Machine-learning estimates, not calculations

Q: What does ML-predicted r²SCAN+rVV10 give for a cubic Cu (100)/orthorhombic AlGaN$_2$ (110) [wurtzite (10-10)] junction (remark: this method failed a lab check: work of separation)?
A: The ideal work of separation (W$_{sep}$) is 2.09 J/m².